# Surrogate-model predictions for real and hypothetical materials

formula, symmetry, system, functional, remark, result
TaS2 contact to 1L-PtTe2, -, -, ML-r²SCAN+rVV10, -, unrelaxed work of separation 0.36 J/m²
amorphous aluminum magnesium silicon oxide (Al0.51Mg0.3Si0.19O1.445), -, -, ML-r²SCAN, a learned potential made the glass, formation energy -3.02 eV/atom
"Co-B-Y-Si metallic glass (13 at.% B, 10 at.% Y and 7 at.% Si, balance Co)", -, -, ML-r²SCAN, a learned potential made the glass; the modulus is about 15% above a fully relaxed glass's, Young's modulus 136 GPa
"a-Se-Sb-Ge (17 at.% Sb and 17 at.% Ge, balance Se)", -, -, ML-r²SCAN+rVV10, a learned potential made the glass, density 4.59 g/cm³
Sm2Be2SiO7, "P-421m, no. 113", -, ML-r²SCAN, -, static dielectric constant 10.8
LaNi2Ge2, "I4/mmm, no. 139", "neutral missing lanthanum atom, La-rich", ML-r²SCAN, -, formation energy 4.68 eV
Cu3SiO3, "P1, no. 1", -, ML-r²SCAN, -, predicted band gap 0.00 eV
"a-Ge-Se-As-Te (23 at.% Se, 13 at.% As and 9 at.% Te, balance Ge)", -, -, ML-r²SCAN, a learned potential made the glass, static dielectric constant 22.8
Ti3Ni2Pd2Sb4, "Pm, no. 6", -, ML-r²SCAN, -, bulk modulus 117 GPa
amorphous Si79Sc13Al8 oxynitride with 9% N, -, -, ML-r²SCAN, a learned potential made the glass, predicted gap with tail states 3.78 eV
ErRh2Sn2, I4/mmm, -, ML-r²SCAN, -, phonon-limited resistivity at 300 K 32.4 μΩ cm
BeAl9BO16, "R3m, no. 160", -, ML-r²SCAN, -, static dielectric constant 8.4